Learned estimates of DFT results for real and hypothetical materials (not calculations):

Crystal & Symmetry & Functional & Result \\
\hline
Zr3In3Ga2Au & P4/mmm & ML-r2SCAN & density of states at the Fermi level with spin-orbit coupling 0.425 per eV per atom \\
Se(10-10) covered by FePt(101) & - & ML-r²SCAN+rVV10 & shortest interatomic distance across the interface 2.37 Å \\